Estimates, from a fitted model

For each compound: ML-estimated refraction index; ML-estimated polycrystalline Young's modulus [GPa]; ML-estimated Debye temperature [K]; ML-estimated volume per atom [Å³ per atom]; ML-estimated enthalpy of formation ΔH_f [eV/atom]
germanium carbide: 2.8, 370, 741, 11.92, 0.12
lithium hydrogen sulfate: 1.5, 35, 374, 11.55, -1.72
K3Li2TaCo3F16: 1.4, 56, 345, 13.40, -2.95
MnH4(FO)2: 1.5, 45, 395, 9.27, -1.70
K2MgAlF7 (Imma): 1.4, 90, 470, 13.24, -3.68
Rb2Ca2(CrO4)3: 1.8, 42, 291, 16.59, -2.28
Bi0.0292Ca0.002Fe0.9457Mg0.005Mn0.018O3Ti: 2.5, 190, 558, 10.45, -2.58
N2H8SeCl6: 1.8, 13, 215, 15.01, -0.41
MnZn(GeO3)2: 1.9, 130, 440, 11.66, -1.97
CF3: 1.3, 13, 206, 13.19, -1.71
Sr2CrHgP2O9: 1.8, 90, 371, 13.56, -2.70
VCoTeO6: 2.2, 110, 401, 11.90, -1.64
CaHf(BiO3)2: 2.3, 120, 312, 14.60, -2.40
KTi0.18W1.82O6: 2.1, 100, 323, 14.49, -2.32
Zn3In4Rh2O12: 2.2, 160, 405, 11.91, -1.67
Cu0.1Cs0.9YS2: 2.2, 62, 249, 28.6, -2.09